1. amorphous Zr56Ta34B10 oxide: ML-r²SCAN+rVV10 (remark: a learned potential made the glass) gravimetric density 6.20 g/cm^3
2. amorphous In₂O₃-BaO-Ga₂O₃ (molar ratio 57.3:29.1:13.7): ML-r²SCAN+rVV10 (remark: a learned potential made the glass) gravimetric density 6.31 g/cm^3
3. amorphous GeO₂-ZrO₂-Bi₂O₃ (molar ratio 52.5:35.8:11.7): ML-r²SCAN+rVV10 (remark: a learned potential made the glass) gravimetric density 5.50 g/cm^3
4. amorphous In₂O₃-SnO₂ (33.3 mol% SnO₂, balance In₂O₃): ML-r²SCAN+rVV10 (remark: a learned potential made the glass) gravimetric density 6.84 g/cm^3
5. amorphous GeO₂-MgO (molar ratio 56:44): ML-r²SCAN+rVV10 (remark: a learned potential made the glass) gravimetric density 4.03 g/cm^3
6. amorphous Ta₇₄Al₁₉Ni₇: ML-r2SCAN meta-GGA (remark: a learned potential made the glass) gravimetric density 13.88 g/cm^3
7. amorphous Ta67Hf33 oxide: ML-r²SCAN+rVV10 (remark: a learned potential made the glass) gravimetric density 8.14 g/cm^3
8. amorphous Ge₁₀In₂₀Se₇₀: ML-r²SCAN+rVV10 (remark: a learned potential made the glass) gravimetric density 4.89 g/cm^3
9. amorphous SnO₂-ZnO-Sc₂O₃-In₂O₃ (molar ratio 86.2:7.4:3.2:3.2): ML-r²SCAN+rVV10 (remark: a learned potential made the glass) gravimetric density 6.43 g/cm^3
10. amorphous In64Sn27Al9 oxide: ML-r²SCAN+rVV10 (remark: a learned potential made the glass) gravimetric density 6.55 g/cm^3
11. amorphous Te₆₉Ag₁₅Si₁₀Se₆: ML-r²SCAN+rVV10 (remark: a learned potential made the glass) gravimetric density 5.87 g/cm^3
12. amorphous Mg53Y26Hf21 oxynitride with 30% N: ML-r²SCAN+rVV10 (remark: a learned potential made the glass) gravimetric density 5.34 g/cm^3
13. amorphous Al₂O₃-WO₃ (molar ratio 47.1:52.9): ML-r²SCAN+rVV10 (remark: a learned potential made the glass) gravimetric density 4.66 g/cm^3
14. amorphous SiO₂-K₂O-Bi₂O₃ (molar ratio 74.2:13.2:12.6): ML-r²SCAN+rVV10 (remark: a learned potential made the glass) gravimetric density 3.62 g/cm^3
15. amorphous In33Zn27Ga21W19 oxide: ML-r²SCAN+rVV10 (remark: a learned potential made the glass) gravimetric density 6.32 g/cm^3
16. amorphous ZrO₂-SiO₂-HfO₂ (35 mol% SiO₂ and 21 mol% HfO₂, balance ZrO₂): ML-r²SCAN+rVV10 (remark: a learned potential made the glass) gravimetric density 5.12 g/cm^3